| formula | symmetry | system | method | migration energy ΔEm [eV] |
|---|---|---|---|---|
| SnNb2O6 | Pbcn | Nb migration by the vacancy mechanism, charge: 2, path: the easiest | ML-r²SCAN on a learned potential's paths | 2.2 |
| OsMo15 | Pm-3m, #221 | interstitial molybdenum (Mo_i) diffusion, path: the easiest | ML-r²SCAN on a learned potential's paths | 0.3 |
| Ti4Ca3BaO12 | P4/mmm, #123 | barium vacancy migration, ion charge: 2, path: the easiest | ML-r²SCAN on a learned potential's paths | 4.5 |
| pabstite (SnBaSi3O9) | - | barium vacancy migration, ion charge: 2, path: the easiest | ML-r²SCAN on a learned potential's paths | 1.7 |
| C4H12ORe | C2/c, #15 | carbon vacancy migration, ion charge: 2, path: the easiest | ML-r²SCAN on a learned potential's paths | 1.2 |
| YNbO4 (yttrium orthoniobate) | I41/amd, #141 | yttrium vacancy migration, ion charge: 3, path: the easiest | ML-r²SCAN on a learned potential's paths | 2.4 |
| Sm4Rh4Y | P42/nmc, #137 | interstitial samarium (Sm_i) diffusion, path: the easiest | ML-r²SCAN on a learned potential's paths | 0.5 |
| TaRb3S4 | I-43m, #217 | interstitial rubidium (Rb_i) diffusion, ion charge: 1, path: the easiest | ML-r²SCAN+rVV10 on a learned potential's paths | 0.1 |
| NiV2SeO7 | I-4, #82 | interstitial nickel (Ni_i) diffusion, ion charge: 2, path: the easiest | ML-r²SCAN on a learned potential's paths | 1.0 |
| Sr3Ca3Ni2O8 | C2/m | O migration by the vacancy mechanism, charge: -2, path: the easiest | ML-HSE06 on a learned potential's paths | 1.0 |
| Li4Sb3NbO12 | R3, #146 | lithium vacancy migration, ion charge: 1, path: the easiest | ML-HSE06 on a learned potential's paths | 1.3 |
| ordered Cd0.875Zn0.125Te | F-43m, #216 | interstitial tellurium (Te_i) diffusion, path: the easiest | ML-HSE06 on a learned potential's paths | 0.3 |
| PdGeTeO6 | P-31c | Pd migration by the vacancy mechanism, charge: 2, path: the easiest | ML-HSE06 on a learned potential's paths | 2.5 |
| fcc copper | - | copper vacancy migration, path: the easiest | ML-r²SCAN on a learned potential's paths | 0.8 |
| ZnPdZr4 | I422, #97 | interstitial palladium (Pd_i) diffusion, path: the easiest | ML-r²SCAN on a learned potential's paths | 0.5 |
| MnHfTiO6 | P42nm | O migration by the vacancy mechanism, charge: -2, path: the easiest | ML-HSE06 on a learned potential's paths | 1.1 |